Q: What does ML-r2SCAN+rVV10 give for Sr3BiI3 (#221)?
A: The B0 is 24.8 GPa.

Q: What does ML-r2SCAN+rVV10 give for Co2AuSe4 (#141)?
A: The B0 is 99 GPa.